Estimated by a model fitted to DFT

{"compound": "HfO2", "space_group": "Pca21", "system": "P_Hf substitutional defect immediately neighbouring the Hf monovacancy", "method": "estimated HSE06", "defect-pair binding energy for P_Hf(+1) + v_Hf(-2) → P_Hf–v_Hf(-1) [eV]": 1.3}
{"compound": "θ-Al2O3", "system": "one Cd atom in place of a host Al atom and substitutional Be on the Al site on neighbouring sites", "method": "surrogate HSE06", "binding energy (Fermi level at mid-gap) [eV]": -0.4}
{"compound": "diamond", "system": "Sc_C substitutional defect paired with Bi occupying one C site at nearest-neighbour distance", "method": "ML-estimated HSE06", "binding energy evaluated at the valence band's top [eV]": 3.41}
{"compound": "zinc-blende BAs", "system": "extra Cu atom between lattice sites with substitutional Ge on the B site as its nearest neighbour", "method": "ML-estimated HSE06", "fixed-charge binding energy for Ge_B(+1) + Cu_i(+1) → Ge_B–Cu_i(+2) [eV]": -0.39}